These calculated values have been blurred a little, so none is exact.

For the Ti_Mg-N_O associate in magnesium monoxide, approximate r2SCAN gives the double donor level (2+/+) above Ev as about -0.76 eV.
The table lists the approximate HSE06 donor level (+/0) above Ev for the H_i-Re_W associate in 2H-tungsten(IV) selenide as 0.73 eV.
Density functional theory with approximate HSE06 puts the double donor level (2+/+) above Ev for the Cu_i-Sc_Hf associate in monoclinic hafnium dioxide (P21/c) at 1.13 eV.
The approximate PBE0 prediction for the transition level (4+/3+) above Ev of the H_i-N_O associate in cubic yttrium(III) oxide (Ia-3) is 1.41 eV.
